Mg3In2Ga4 (C2/c, no. 15)
functional: ML-r²SCAN
reflectance at 450 nm: 82.8 %

PbMoF5 (C2/c, no. 15)
functional: ML-r2SCAN+U shifted to the HSE06 gap
optical constant n at 589 nm: 1.73

K2Al2As2O7 (P-3m1, no. 164)
functional: ML-r2SCAN+SOC
SOC-induced spin-splitting parameter α (conduction band): 0.0000 eV Å

B4H8Br2CuN2O4 (C2/c)
functional: ML-r2SCAN+rVV10 shifted to the HSE06 gap
constringence: 27.3